Neural-network predictions for real and hypothetical materials (not simulated directly)

| compound | symmetry | method | result |
|---|---|---|---|
| GaSe monolayer in contact with PtTe | - | ML-r2SCAN+rVV10 | unrelaxed separation energy per unit area 0.3 J m⁻² |
| Hf<sub>8</sub>Al<sub>3</sub>Co<sub>12</sub>Ag | P6<sub>3</sub>/mmc | ML-r2SCAN | rigidity modulus 77 GPa |